Provenance: each value below was estimated by a machine-learned model emulating the named method, and none was calculated or measured. Some random noise has been added.

We consider Mo(110) on VB(101) with 2.2e14 Cr atoms per square centimetre between them (remark: not checked against measurements), for which the ML-predicted DFT-r2SCAN film-substrate work of separation (including relaxation, with the impurity remaining on the surface where it is more stable) is about 4.7 J m-2.
The ML-predicted DFT-r2SCAN result for the dopant segregation energy of interstitial Co at the junction of ZrGe and SiGe(100) (remark: an idealized interface) is about -2.5 eV.
The ML-predicted DFT-HSE06 pairing energy (neutral defects, positive means attraction) for a vanadium interstitial defect next to Cd-site Re in CdTe is 3.0 eV.
For Au(111) deposited over S at a dose of 1.3e15 cm^-2 on O-terminated PdCoO$_{2}$(0001) (remark: not checked against measurements), the work of separation at the ML-predicted DFT-r2SCAN level of theory is about 0.39 J m-2.
At the ML-predicted DFT-HSE06 level, the attachment energy (one extra neutral interstitial joining a neutral cluster, positive if bound) for the dopant-decorated vacancy PV in α-germanium after capturing Ti at an interstitial site is 3.6 eV.
For reference, the ML-predicted r2SCAN+rVV10 relaxed work of separation (cost per unit area of detaching the film, with the impurity on the more favourable face) for Sn(100) on SrO(110) with 0.83 ML of Si trapped beneath the film (remark: this method failed a lab check: a work of adhesion's change between two substrates) is about 1.1 J m-2.
The binding energy (separated minus paired, all defects neutral) that ML-predicted DFT-HSE06 assigns to the nearest-neighbour configuration of an added Mn atom on top of the layer and a single Cu adatom in single-layer MoS$_{2}$ is about 0.9 eV.
For one Au atom in an interstitial position at the boundary between Si(110) and a film of CoSi$_{2}$ (remark: an idealized interface), the ML-predicted DFT-r2SCAN dopant segregation energy (best interface site relative to the semiconductor interior, negative if the interface is preferred) is about -2.07 eV.
Our ML-predicted r2SCAN+rVV10 estimate of the relaxed work of separation for Zr(0001) deposited over 12.6 atoms/nm² of N on Ti-terminated TiB$_{2}$(0001) (remark: this method has passed no lab check, and failed one on pairs that react) is 4.45 J m-2.
Property: binding energy (isolated defects minus complex) for neutral pair from neutral constituents; system: a complex of a P atom occupying a N lattice site and O at an interstitial site in β-silicon nitride; ML-predicted DFT-HSE06 value: 2.53 eV.
According to ML-predicted DFT-HSE06, the binding energy of the complex (positive if bound) for neutral pair from neutral constituents for the Ga–H complex (Ga_{W}–H_{S}) in 2H-tungsten disulfide (P6_3/mmc) equals 1.3 eV.
ML-predicted DFT-HSE06 predicts the binding energy of the complex (positive if bound) for neutral pair from neutral constituents for the complex formed by Sn incorporated on the B sublattice and the Co interstitial in boron nitride (F-43m) to be 0.8 eV.
